These calculated values have been blurred a little, so none is exact

Formula, Space group, System, Functional, Remark, Result
4H-SiC, -, silicon-site scandium next to silicon-site germanium, approximate HSE06, at or just beyond a band edge in HSE06, transition level above valence band (+1/0) -0.08 eV
m-HfO2, -, hafnium-site magnesium next to oxygen-site carbon, approximate HSE06, the host may rearrange around C_O–Mg_Hf(+4); C_O–Mg_Hf(+4) may not be converged, transition level above valence band (+4/+2) 1.94 eV
2H-AlN, -, nitrogen self-interstitial next to aluminum-site silicon, approximate HSE06, -, binding energy (positive if they attract) (Si_Al(+1) + N_i(+1) → Si_Al–N_i(+2)) -0.66 eV
wurtzite GaN, P63mc, Cd on Ga's site next to Fe on Ga's site, approximate HSE06, -, transition level below conduction band (+1/0) 3.11 eV
HfSiO4, "I41/amd, No. 141", oxygen-site nitrogen next to oxygen-site fluorine, approximate HSE06, F_O–N_O(+5) may not be converged; the host may rearrange around F_O–N_O(+5), transition level above valence band (+5/+3) 0.64 eV
diamond-cubic Ge, "Fd-3m, No. 227", substitutional tin atom next to a substitutional arsenic atom, approximate HSE06, -, binding energy (positive if they attract) (Fermi level at the conduction band's bottom) 0.11 eV
alpha-Al2O3, R-3c, C on O's site next to Zn on Al's site, approximate HSE06, C_O–Zn_Al(-2) is lower with its parts further apart, transition level above valence band (-1/-2) 4.39 eV
2H-WS2, P63/mmc, C on S's site next to O on S's site, approximate HSE06, C_S–O_S(0) has its parts in two layers, binding energy (positive if they attract) (C_S(0) + O_S(0) → C_S–O_S(0)) 0.06 eV
zincite (ZnO), -, zinc-site gallium next to zinc-site gallium, approximate HSE06, -, binding energy (positive if they attract) (Ga_Zn(+1) + Ga_Zn(+1) → Ga_Zn–Ga_Zn(+2)) -0.52 eV
diamond cubic Si, Fd-3m, Se on Si's site next to Te on Si's site, approximate HSE06, -, binding energy (positive if they attract) (Se_Si(0) + Te_Si(0) → Se_Si–Te_Si(0)) 1.6 eV
ZrHfO4, "Pc, No. 7", "hafnium-site titanium next to zirconium-site lanthanum, an ordered alloy", approximate HSE06, -, binding energy (positive if they attract) (La_Zr(0) + Ti_Hf(0) → La_Zr–Ti_Hf(0)) 0.27 eV
SiO2, P3221, "Cr migration by the interstitial mechanism, α-quartz, charge +2, unpaired electrons: 4", approximate HSE06, -, migration barrier (along [0 0 1]) 0.19 eV
beta-Si3N4, -, oxygen in an interstitial position next to nitrogen-site carbon, approximate HSE06, -, binding energy (positive if they attract) (C_N(-1) + O_i(0) → C_N–O_i(-1)) 2.38 eV
monoclinic ZrO2, -, vacant zirconium site next to a vacant oxygen site, approximate HSE06, the host may rearrange around v_O–v_Zr(0), transition level above valence band (0/-2) 1.08 eV
bixbyite Sc2O3, -, "H_{i} migration, q=+1", approximate r2SCAN, -, migration barrier (in all three dimensions) 1.11 eV
zincblende SiGe, -, "oxygen in an interstitial position next to silicon-site phosphorus, an ordered alloy", approximate HSE06, P_Si–O_i(+1) can rearrange into a lower defect; P_Si(+1) can rearrange into a lower defect, binding energy (positive if they attract) (between neutral defects) -0.21 eV
α-quartz GeO2, -, "Hf_{i} migration, q=+4", approximate r2SCAN, -, migration barrier (along [0 0 1]) 1.43 eV
β-Ga2O3, "C2/m, No. 12", gallium-site beryllium next to gallium-site beryllium, approximate HSE06, -, binding energy (positive if they attract) (Be_Ga(-1) + Be_Ga(-1) → Be_Ga–Be_Ga(-2)) 0.23 eV
CaF2, "Fm-3m, No. 225", hydrogen in an interstitial position next to calcium-site sodium, approximate HSE06, -, transition level above valence band (0/-2) 6.89 eV
zincblende GaAs, -, arsenic-site oxygen next to gallium-site magnesium, approximate HSE06, -, transition level above valence band (0/-1) 1.14 eV